ML estimates for possibly hypothetical materials (not first-principles results)

| crystal | symmetry | method | formation energy [eV per atom] |
|---|---|---|---|
| GaLa₄Ba₅Si₂Sb₆ | P2₁, #4 | ML-DFT-r2SCAN | -1.13 |